compound & space group & theory & remark & predicted band gap [eV] \\
\hline
La2 Ni2 O9 Sr2 Tl1 & Fmm2 & ML-HSE06 & - & 0.00 \\
Bi1 F10 Fe1 Fr2 Pb1 & P4/nnc & ML-HSE06 & - & 3.96 \\
CsLi2Br3 & Immm & ML-HSE06 & - & 5.69 \\
Pa3CoTe2 & C2/m & ML-HSE06 & - & 0.00 \\
C$_{6}$H$_{6}$N$_{9}$Cs$_{3}$S$_{3}$ & P-62c & ML-HSE06 & - & 4.72 \\
ZnGe2Cl6 & P-31m & ML-DD-r2SCANH & - & 4.68 \\
FrRbF2 & C2/m & ML-HSE06 & - & 6.69 \\
Ni3 O9 Sr1 Zn5 & P3m1 & ML-evGW0 & - & 2.32 \\
Ca1 H5 La1 & I4$_{1}$md & ML-HSE06 & - & 1.79 \\
Cr1 Ni3 & Pmm2 & ML-HSE06 & - & 0.00 \\
Cl21 I3 K8 W4 & C2/m & ML-HSE06 & - & 1.13 \\
Mo2 Na2 S3 & Ama2 & ML-HSE06 & - & 1.58 \\
As2 Ca3 O8 & R-3m & ML-HSE06 & - & 6.09 \\
Ca2 O15 Ra5 Ta3 & I4/m & ML-HSE06 & - & 0.00 \\
Cs5 In1 Sb4 Sm1 & P2$_{1}$2$_{1}$2 & ML-HSE06 & 4f levels left out & 0.93 \\
Li8Al3GaSeS8 & P63mc & ML-HSE06 & - & 3.30 \\
CsSrFe2Cl8 & C2/m & ML-HSE06 & - & 0.00 \\
Na2CaPuO4 & P2/m & ML-HSE06 & - & 3.15 \\
rubidium germanide & P-43n & ML-HSE06 & - & 1.81 \\
In1 Sb2 Tl1 & I-42d & ML-HSE06+D3 & - & 0.00 \\
Ce1 Nd1 O2 Os2 Se2 & P4mm & ML-HSE06 & 4f levels left out & 0.04 \\
Al6 As8 Mg1 Si1 & P-42$_{1}$m & ML-HSE06 & - & 1.90 \\
BiTlO2F2 & P21/c & ML-HSE06 & - & 2.73 \\
H2 Li1 O4 V1 & P1 & ML-HSE06 & - & 4.83 \\